Estimated by a model fitted to DFT

## RhSi(111) deposited on Co2MnSi(111)
surrogate r2SCAN+rVV10 results
work of separation: 4.8 J/m²